Surrogate-model predictions

a tetragonal W5Si3(100)/tetragonal NbP(001) stack was studied in ML-estimated r²SCAN+rVV10, where its work of separation W_sep equals 4.05 J m-2.